# Predictions of a model fitted to DFT for known or invented materials (not simulated directly)

- Gd2OS2 (P21/c), calculated at 300 K: ML-r2SCAN phonon thermal conductivity of the isotopically pure crystal 3.6 W/(m K)
- KAcPdO3 (C2/m), temperature: 300: ML-r2SCAN average LTC at 300 K excluding isotope scattering, from r2SCAN Boltzmann transport calculations 3.5 W/(m K)
- Y2O2(ZrN2) (P4/mbm), calculated at 300 K: ML-r2SCAN phonon thermal conductivity of the isotopically pure crystal 9.8 W/(m K)
- GdScO3 (R-3), calculated at 300 K: ML-r2SCAN phonon thermal conductivity of the isotopically pure crystal 7.1 W/(m K)
- Zn2S (P21), calculated at 300 K: ML-r2SCAN+rVV10 phonon thermal conductivity of the isotopically pure crystal 1.79 W/(m K)
- CdP3 (C2/m), calculated at 300 K: ML-r2SCAN phonon thermal conductivity of the isotopically pure crystal 2.97 W/(m K)
- InAuS (P1), calculated at 300 K: ML-r2SCAN phonon thermal conductivity of the isotopically pure crystal 4.9 W/(m K)
- AlGaIr2S2 (Pmn21), at 300 K: ML-r2SCAN phonon thermal conductivity of the isotopically pure crystal 11.9 W/(m K)
- Y4Mo4O11 (Pbam), calculated at 300 K: ML-r2SCAN phonon thermal conductivity of the isotopically pure crystal 6.0 W/(m K)
- Tl2HgSnTe4 (I-42m), temperature: 300: ML-r2SCAN average LTC at 300 K excluding isotope scattering, from r2SCAN Boltzmann transport calculations 0.312 W/(m K)
- CsCu2TaSe4 (Ama2), temperature: 300: ML-r2SCAN average LTC at 300 K excluding isotope scattering, from r2SCAN Boltzmann transport calculations 0.69 W/(m K)
- AgVO2(OH)2 (C2/c), temperature: 300: ML-r2SCAN average LTC at 300 K excluding isotope scattering, from r2SCAN Boltzmann transport calculations 1.46 W/(m K)
- HfMnIrAl (I-4m2), temperature: 300: ML-r2SCAN average LTC at 300 K excluding isotope scattering, from r2SCAN Boltzmann transport calculations 6.5 W/(m K)
- Li2IrF6 (P42/mnm): ML-r2SCAN average LTC at 300 K excluding isotope scattering, from r2SCAN Boltzmann transport calculations 3.11 W/(m K)
- Na2CaCrRe2B6P12 (Cm), temperature: 300: ML-r2SCAN average LTC at 300 K excluding isotope scattering, from r2SCAN Boltzmann transport calculations 15.0 W/(m K)
- KSr12Si4O18(SO4)2F (R-3m), at 300 K: ML-r2SCAN phonon thermal conductivity of the isotopically pure crystal 1.07 W/(m K)
- Mg2VO3 (Immm), at 300 K: ML-r2SCAN+U phonon thermal conductivity of the isotopically pure crystal 39 W/(m K)
- BaMg2Al6O12 (P-6), calculated at 300 K: ML-r2SCAN phonon thermal conductivity of the isotopically pure crystal 11.6 W/(m K)
- CaAc2S4 (Pnma), calculated at 300 K: ML-r2SCAN phonon thermal conductivity of the isotopically pure crystal 1.62 W/(m K)
- ScOF (P3m1), calculated at 300 K: ML-r2SCAN+rVV10 phonon thermal conductivity of the isotopically pure crystal 10.6 W/(m K)
- Mg3V2O8 (Cmce), calculated at 300 K: ML-r2SCAN phonon thermal conductivity of the isotopically pure crystal 10.1 W/(m K)
- AsO2 (Pnma), calculated at 300 K: ML-r2SCAN+rVV10 phonon thermal conductivity of the isotopically pure crystal 2.76 W/(m K)
- ZnCd2Te3 (Imm2): ML-r2SCAN+rVV10 average LTC at 300 K excluding isotope scattering, from r2SCAN Boltzmann transport calculations 4.9 W/(m K)
- LaBiO2S (P3m1), at 300 K: ML-r2SCAN phonon thermal conductivity of the isotopically pure crystal 3.8 W/(m K)
- AgInSiSe4 (I-4), calculated at 300 K: ML-r2SCAN+rVV10 phonon thermal conductivity of the isotopically pure crystal 1.83 W/(m K)
- BScPd2O7 (C2): ML-r2SCAN average LTC at 300 K excluding isotope scattering, from r2SCAN Boltzmann transport calculations 12.6 W/(m K)
- CdZn4S5 (P3m1), calculated at 300 K: ML-r2SCAN phonon thermal conductivity of the isotopically pure crystal 12.0 W/(m K)
- FeGaO3 (Pcca): ML-r2SCAN+rVV10 average LTC at 300 K excluding isotope scattering, from r2SCAN Boltzmann transport calculations 11.1 W/(m K)
- Rb2SnGe3O9 (P63/m), at 300 K: ML-r2SCAN phonon thermal conductivity of the isotopically pure crystal 1.70 W/(m K)
- MgBe5O6 (P31m), temperature: 300: ML-r2SCAN average LTC at 300 K excluding isotope scattering, from r2SCAN Boltzmann transport calculations 58 W/(m K)
- Ga2Ru2Se4S3 (C2/c), at 300 K: ML-r2SCAN+rVV10 phonon thermal conductivity of the isotopically pure crystal 10.9 W/(m K)
- LaGaOS2 (Pca21): ML-r2SCAN average LTC at 300 K excluding isotope scattering, from r2SCAN Boltzmann transport calculations 4.8 W/(m K)